Predictions of a model fitted to DFT for known or invented materials:

[ML-r2SCAN meta-GGA] Fe7Mg in Fm-3m: negative ratio of transverse to axial strain = 0.345